ML-r2SCAN predicts that BaGe3S4 [P4/nnc] has a hole DOS mass mdh of 1.28 mₑ. ML-r2SCAN+U gives Cu3NO4F [#5] a hole DOS mass mdh of 5.1 mₑ. ML-r2SCAN predicts that Rh3Sn5F19 [I4cm] has a hole DOS mass mdh of 10.3 mₑ. ML-r2SCAN gives Hg4B6O12Te [#157] a hole DOS mass mdh of 11.4 mₑ. ML-r2SCAN gives the sodium magnesium gallium fluoride NaMgGaF6 [#163] a hole DOS mass mdh of 37.2 mₑ. ML-r2SCAN+rVV10 gives GaZnBTe2Se2 [#1] a hole DOS mass mdh of 0.88 mₑ. ML-r2SCAN+rVV10 predicts that Rb2DyCeTe4 [P2/m] has a hole DOS mass mdh of 17.2 mₑ. ML-r2SCAN+rVV10 gives CdCsSbBr6 [#149] a hole DOS mass mdh of 14.2 mₑ. ML-r2SCAN+rVV10 predicts that C12H9CrFNO3 [#2] has a hole DOS mass mdh of 16.9 mₑ. ML-r2SCAN predicts that PtTi2O6 [P-3m1] has a hole DOS mass mdh of 6.5 mₑ. ML-r2SCAN predicts that the potassium calcium zinc fluoride K3Ca2ZnF9 [#164] has a hole DOS mass mdh of 20.2 mₑ. ML-r2SCAN+rVV10 predicts that the potassium thallium plutonium selenide K2Tl2PuSe4 [#12] has a hole DOS mass mdh of 1.85 mₑ. ML-r2SCAN+rVV10 predicts that CsCrSb2Se6Mg [#5] has a hole DOS mass mdh of 2.40 mₑ. ML-r2SCAN+rVV10 gives ZnLaGaTeS3 [P1] a hole DOS mass mdh of 1.15 mₑ. ML-r2SCAN+rVV10 predicts that GeF2 [#15] has a hole DOS mass mdh of 3.26 mₑ. ML-r2SCAN+rVV10 gives Si12Rb9IFNO3 [#2] a hole DOS mass mdh of 3.90 mₑ.